ScV11Si (space group #12) by ML-DFT (r2SCAN) → bulk modulus K 161 GPa
TlH2AsO4·H2O (space group #11), (100) surface plane by ML-r2SCAN+rVV10 → γ_surf 0.26 J/m^2
Ni3Si (space group #62), (012) surface plane by ML-DFT (PBEsol) → E_vac − E_F 4.96 eV
Ru(0001) deposited on SrO-terminated SrTiO3(001) by ML-r2SCAN+rVV10 with HSE06 band edges → electron Schottky barrier 1.31 eV
Sr0.5Ca0.5TiO3/KTaO3 interface, pseudomorphic on NaTa0.25Sb0.75O3(001) by an ML model of a dielectric-dependent hybrid with spin–orbit coupling (remark: this method failed a lab check) → CBO (KTaO3 − Sr0.5Ca0.5TiO3) -0.26 eV
rhombohedral MoS2(0001) contacted by ScAl3(100) by ML-r2SCAN+rVV10 with HSE06 band edges (remark: this method failed a lab check) → electron Schottky barrier 0.45 eV
film of NdN(100) on MgSe(100) by ML-r2SCAN+rVV10 with HSE06 band edges (remark: 4f levels left out) → VBO (NdN − MgSe) 0.46 eV
La2Fe2ReNi15Ir (space group Cmmm) by ML-DFT (r2SCAN) → heat of formation -0.14 eV atom⁻¹
CsK2La2US6 (space group #1) by ML-DFT (r2SCAN) → CBM effective mass 0.77 mₑ
Rb2NaIrF6 (space group #225), (111) surface plane by ML-DFT (r2SCAN) → E_vac − E_VBM 3.29 eV
a-Te51Ba37Sn12 by ML-DFT (r2SCAN) (remark: a learned potential made the glass) → DC dielectric constant 20.0
Cu2SeS2 (space group #12), (001) surface plane by ML-r2SCAN+rVV10 → γ_surf 0.29 J/m^2